Machine-learning estimates, not calculations

2H-WS2 (space group P63/mmc), Re_W-Li_i pair by estimated HSE06 -> binding energy for all-neutral constituents 0.52 eV
zinc-blende CdTe, Ga_Cd-O_i pair by ML-estimated HSE06 -> neutral-state association energy 0.2 eV
wurtzite AlN (space group P63mc), Ga-on-Al substitution directly beside H at an interstitial site by ML-estimated HSE06 -> binding energy with the Fermi level at the conduction band's bottom 0.06 eV
Si2N2O (space group Cmc21), F on the O sublattice adjacent to Se occupying one N site by estimated HSE06 -> binding energy with the Fermi level at mid-gap 0.34 eV